Estimates, from a fitted model

The room-temperature ML-estimated bandgap in Cs4Cr3O9 is 1.69 eV.
% HTlBr4: ML-estimated band gap = 2.67 eV
-- ML-estimated fundamental gap of AlI2.8Br0.2 is 3.8 eV
Just to confirm, the room-temperature ML-estimated band gap of SnFeO2N is 1.47 eV.
Per our discussion, IS2OF5 has an ML-estimated band gap of 3.79 electron volts.
Right, the ML-estimated fundamental gap of Ba2LuInSe5 (Cmc21, no. 36) is 2.34 electronvolts.